Estimated by a model fitted to DFT

P4/mcc NbTe4(111) on Fm-3m YB12(111) / ML-estimated r2SCAN+rVV10 / work of separation: 1.62 J/m²
InGa3N4(010) (Cm) [wurtzite (11-20)] with a SiS2(110) (Ibam) overlayer / ML-estimated r2SCAN+rVV10 / work of separation: 0.33 J/m²
Pd2Si(0001) (P-62m) with a RhSi(111) (P213) overlayer / ML-estimated r2SCAN+rVV10 / work of separation: 3.91 J/m²
Ag2BaS2(0001) (P-3m1) with a TlBiTe2(0001) (R-3m) overlayer / ML-estimated r2SCAN+rVV10 / work of separation: 0.55 J/m²
MoTe2(0001) (P63/mmc) with a NbRuSb(110) (F-43m) overlayer / ML-estimated r2SCAN+rVV10 / work of separation: 0.92 J/m²
Pm-3m Cu3Au(100) on Cmcm BaPd(111) / ML-estimated r2SCAN+rVV10 / work of separation: 2.06 J/m²
I4/mmm SrGa4(112) on Pm-3m LaMg(100) / ML-estimated r2SCAN+rVV10 / work of separation: 1.81 J/m²
Fd-3m MgSc2S4(100) on Fm-3m Rb2O(100) / ML-estimated r2SCAN+rVV10 / work of separation: 0.78 J/m²
V3Sn(100) (Pm-3n) with an YCu5(10-10) (P6/mmm) overlayer / ML-estimated r2SCAN+rVV10 / work of separation: 3.09 J/m²
I41/amd MoB(001) on Pbam Ti9Se2(010) / ML-estimated r2SCAN+rVV10 / work of separation: 3.11 J/m²
Cs2HgO2(110) (I4/mmm) with an Os(10-11) (P63/mmc) overlayer / ML-estimated r2SCAN+rVV10 (remark: this method failed a lab check: work of separation) / work of separation: 1.58 J/m²
CoAl(110) (Pm-3m) with a Bi4Se3(0001) (R-3m) overlayer / ML-estimated r2SCAN+rVV10 / work of separation: 1.31 J/m²
GdVO4(110) (I41/amd) with a Cu(110) (Fm-3m) overlayer / ML-estimated r2SCAN+rVV10 (remark: this method failed a lab check: work of separation) / work of separation: 0.99 J/m²
ScGe(001) (Cmcm) with a NiSb(10-10) (P63/mmc) overlayer / ML-estimated r2SCAN+rVV10 / work of separation: 1.45 J/m²
C2/m Sr2Ru3O10(100) on Pmn21 Ag3PSe4(110) / ML-estimated r2SCAN+rVV10 (remark: this method failed a lab check: work of separation) / work of separation: 0.44 J/m²
Ti3AlC(100) (Pm-3m) with a WB(001) (I41/amd) overlayer / ML-estimated r2SCAN+rVV10 / work of separation: 4.15 J/m²
Fm-3m NiSi2(111) on Cmcm ScGe(001) / ML-estimated r2SCAN+rVV10 / work of separation: 1.88 J/m²
RbLuS2(0001) (R-3m) with an Al(100) (Fm-3m) overlayer / ML-estimated r2SCAN+rVV10 (remark: this method failed a lab check: work of separation) / work of separation: 0.29 J/m²
F-43m InP(110) on Pnma LaInO3(100) / ML-estimated r2SCAN+rVV10 / work of separation: 1.31 J/m²
HfO2(10-1) (P21/c) with a Ho(10-11) (P63/mmc) overlayer / ML-estimated r2SCAN+rVV10 (remark: this method failed a lab check: work of separation) / work of separation: 2.13 J/m²
KErTe2(10-14) (R-3m) with a ZnSe(110) (F-43m) overlayer / ML-estimated r2SCAN+rVV10 / work of separation: 0.32 J/m²
BeO2H2(011) (P212121) with a NdGa2(10-12) (P6/mmm) overlayer / ML-estimated r2SCAN+rVV10 (remark: this method failed a lab check: work of separation) / work of separation: 1.19 J/m²
C(111) (Fd-3m) with a Ti2GaC(0001) (P63/mmc) overlayer / ML-estimated r2SCAN+rVV10 (remark: this method failed a lab check: work of separation) / work of separation: 6.97 J/m²
I41md NbP(101) on Pnma ZrPtGe(001) / ML-estimated r2SCAN+rVV10 / work of separation: 3.3 J/m²
YNi2(111) (Fd-3m) with a TiW(110) (Fd-3m) [bcc (110)] overlayer / ML-estimated r2SCAN+rVV10 / work of separation: 3.38 J/m²
NbAs2(20-1) (C2/m) with a NbP(001) (I41md) overlayer / ML-estimated r2SCAN+rVV10 / work of separation: 3.6 J/m²
CoPt(101) (P4/mmm) with a HgPo(100) (Fm-3m) overlayer / ML-estimated r2SCAN+rVV10 / work of separation: 2.11 J/m²
Sr2GeSe4(010) (Ama2) with a PdTe(0001) (P63/mmc) overlayer / ML-estimated r2SCAN+rVV10 (remark: this method failed a lab check: work of separation) / work of separation: 0.79 J/m²
LaCuOSe(101) (P4/nmm) with a ScRh3(100) (Pm-3m) overlayer / ML-estimated r2SCAN+rVV10 (remark: this method failed a lab check: work of separation) / work of separation: 2.09 J/m²
AlP(110) (F-43m) with a Pt3Ge(101) (I4/mcm) overlayer / ML-estimated r2SCAN+rVV10 (remark: this method failed a lab check: work of separation) / work of separation: 2.03 J/m²
Pm-3n Mo3Si(111) on R3m InSe(0001) / ML-estimated r2SCAN+rVV10 (remark: this method failed a lab check: work of separation) / work of separation: 1.88 J/m²
Ni2In3(10-10) (P-3m1) with a Pd7Se2(001) (P21/c) overlayer / ML-estimated r2SCAN+rVV10 / work of separation: 2.6 J/m²